Machine-learning estimates for possibly hypothetical materials.

Crystal	Space group	Method	Hole effective mass mp* [mₑ]
NiSn(SeO4)3	R3c	ML-r2SCAN	14
Cs2SnAsH	P21/m	ML-r²SCAN+rVV10	0.7
Cl₃Cu₃O₃Te	#2	ML-r²SCAN+U	10
LaYW2N6	R3m	ML-r2SCAN	1.2
C₇H₁₁BOS	#2	ML-r²SCAN+rVV10	7
Cu₂Rb₂Se₄Th	#2	ML-r²SCAN+rVV10	1.3
NiIn2GeO6	P21	ML-r²SCAN+U	6
K₂NiO₄Ti	#29	ML-r²SCAN+U	10
SnWO4	P2/c	ML-r2SCAN	1.5
AsK₂O₆Ta	#14	ML-r2SCAN	14
AlF₆LiZn	#163	ML-r2SCAN	8
Ni₅O₆Ra	#12	ML-r2SCAN	1.8
Bi₃₁Ca₁₆LuO₆₄	#8	ML-r²SCAN+rVV10	2.9
H₂₂MoO₅STe₈W₈	#1	ML-r²SCAN+rVV10	2.7
CdGeLi₂Se₄	#82	ML-r2SCAN	0.9
C6H8AgCs3O2	P21	ML-r²SCAN+rVV10	5
CsO₆TaTe	#149	ML-r2SCAN	5
Sr3HfS5	I4/mcm	ML-r²SCAN+rVV10	0.9
Cs₆OSe₂	#12	ML-r²SCAN+rVV10	5
In4LaIr3O12	C2/m	ML-r2SCAN	2.9
As₄Ba₃O₁₆Ra₃	#12	ML-r2SCAN	10
Lu₄O₂₃Pd₆Se₃W₃	#2	ML-r2SCAN	5
C₄N₄Te	#19	ML-r²SCAN+rVV10	2.9
Cl₆NaTlZr	#163	ML-r²SCAN+rVV10	0.9